Surrogate-model predictions

formula, functional, remark, work of separation [J/m²]
Ge (110) (Fd-3m)/NdSF (001) (P4/nmm) interface, ML-predicted r²SCAN+rVV10, -, 0.74
Pm-3m Ba3SnO(100) on I-4 Cu2ZnSnS4(001), ML-predicted r²SCAN+rVV10, this method failed a lab check: work of separation, 2.34
NiSi2 (111) (Fm-3m)/TiS3 (001) (P2_1/m) interface, ML-predicted r²SCAN+rVV10, this method failed a lab check: work of separation, 0.68
Os (0001) (P6_3/mmc)/Pt3Si (11-1) (C2/m) interface, ML-predicted r²SCAN+rVV10, -, 4.77
ScAl3 (110) (Pm-3m)/Cu (110) (Fm-3m) interface, ML-predicted r²SCAN+rVV10, -, 3.11
ZnSiN2 (010) (Pna2_1)/FeP2 (010) (Pnnm) interface, ML-predicted r²SCAN+rVV10, -, 2.42
TiN (001)–scheelite-structured BaWO4 (001) interface, ML-predicted r²SCAN+rVV10, this method failed a lab check: a work of adhesion's change between two substrates, 0.78
C2/m Sr2Ru3O10(100) on P63/mmc CuS(0001), ML-predicted r²SCAN+rVV10, -, 0.98